Estimates, from a fitted model

# ML-estimated formation enthalpy [eV atom⁻¹]; ML-estimated highest optical phonon frequency [cm-1]; ML-estimated volume per atom [Å³ per atom]; ML-estimated Debye temperature [kelvin]
Ba2Na2C3O9: -2.29 1434 13.9 317
Cu8GeO6 (F-43m): -0.81 700 12.5 253
HfAl0.1In2.9: -0.25 191 22 242
ZrCu6Si6: -0.25 429 13.8 455
Yb(AsS2)2: -0.82 385 23 218
K3P2H10CBr2O11: -1.56 3032 12.9 291
Na3SnF7: -2.90 592 13.7 326
Nb5.35Ni7.65: -0.24 284 13.6 387
rhombohedral MgBi2Te4 (R-3m): -0.40 180 32 176
Bi8I2O11: -1.20 584 19.7 183
NaTlTe2: -0.52 176 32 126
CaPN2: -1.19 1141 12.3 606
Cu1.8S0.94O0.06: -0.26 369 15.2 251
Ba3Al4: -0.28 289 31 231
hexagonal Gd5As3 (P63/mcm): -1.31 196 26 231
P2O: -0.86 814 19.5 314